Machine-learning estimates, not calculations

ML-predicted r2SCAN+rVV10 gives R-3m HgIn(10-14) on P63/mmc Ru(0001) a work per unit area to separate the interface into two free surfaces of 2.6 J/m².